The numbers that follow are not calculations or measurements: all are machine-learned estimates of what the specified method would give. Some random noise has been added.

Evaluating the complex binding energy (neutral pair from neutral constituents, isolated defects minus complex) for the Pt(Ti)-Sb(O) complex in tetragonal strontium titanate (I4/mcm, No. 140) with ML-estimated HSE06 gives about 1.3 eV.
The short answer is that the ML-estimated HSE06 pair binding energy for neutral defects (positive if bound) for Cr on Sn's site next to Mg on Sn's site in rutile SnO2 (P42/mnm) is 1.79 eV.
Modelling a complex of Ba on the Zn site and Sc on the Zn site in wurtzite ZnO (P6₃mc, hexagonal) with ML-estimated HSE06, one finds that the binding energy (positive if they attract) (between neutral defects) is 0.7 eV.
For the binding energy E_b (energy cost of separating the pair) for neutral pair from neutral constituents of P_O–C_i in Cu2O (Pn-3m), ML-estimated HSE06 yields 1.10 eV.
Within the ML-estimated HSE06 approximation, the pair binding energy for neutral defects (isolated defects minus complex) for an oxygen-site vacancy neighboring an interstitial fluorine atom in C-type Sc2O3 takes the value about 7.04 eV.
System: a Bi–Be defect pair (Bi_N–Be_Si) in beta-trisilicon tetranitride; functional: ML-estimated HSE06; binding energy (positive if they attract) (between neutral defects): 4.18 eV.
Here the pairing energy (energy cost of separating the pair) for neutral pair from neutral constituents for a Nb–Sc defect pair (NbSn–ScSn) in rutile SnO2 (P42/mnm) is given by ML-estimated HSE06 as 2.74 eV.
For the E_bind for neutral pair from neutral constituents (> 0 is attractive) of the complex formed by Al at the Ca position and S at the F position (Al(Ca)–S(F)) in fluorite CaF2, ML-estimated HSE06 yields 5.9 eV.
We report the ML-estimated HSE06 complex binding energy (neutral pair from neutral constituents, > 0 is attractive) for Se on O's site next to interstitial Cr in theta-Al2O3 (C2/m) as 0.01 eV.
System: Ni_i-Pd_i in zinc-blende ZnS; functional: ML-estimated HSE06; pair binding energy (energy released on pairing) for neutral pair from neutral constituents: about 1.5 eV.
ML-estimated HSE06 predicts the complex binding energy for neutral pair from neutral constituents (energy released on pairing) for the (W_i–Sc_Sn) defect complex in tetragonal OSn to be 0.0 eV.
Using ML-estimated HSE06, we find that the binding energy (positive if they attract) (between neutral defects) for the (Al$_{\mathrm{Sn}}$–Hf$_{\mathrm{Sn}}$) defect complex in cassiterite (tin(IV) oxide) is 0.36 eV.
Density functional theory with ML-estimated HSE06 puts the pairing energy (isolated defects minus complex) for neutral defects for Pt on Al's site next to Se on N's site in wurtzite AlN (P63mc) at 1.8 eV.
For Ru on Ga's site next to Se on As's site in CuAu-I ordered InGaAs2 (P-4m2, an ordered alloy), we find the ML-estimated HSE06 binding energy (positive if they attract) (between neutral defects) to be about 0.6 eV.
We consider As on O's site next to interstitial Au in alpha-quartz GeO2 (P3121), for which the ML-estimated HSE06 Eb (energy released on pairing) for neutral pair from neutral constituents is 1.4 eV.
Q: What is the ML-estimated HSE06 binding energy (positive if they attract) (between neutral defects) for a magnesium dopant on an aluminum site complexed with hydrogen in an interstitial position (Mg$_{Al}$–H$_{i}$) in aluminium arsenide? A: about 2.5 eV.
Here the pair binding energy (positive if bound) for neutral pair from neutral constituents for the Co_i-C_N complex in wurtzite AlN (P6_3mc) is given by ML-estimated HSE06 as 4.9 eV.
Next is Si(Ti)-Ta(i) in anatase (TiO2), where ML-estimated HSE06 puts the binding energy of the complex (neutral defects, positive means attraction) at 0.6 eV.
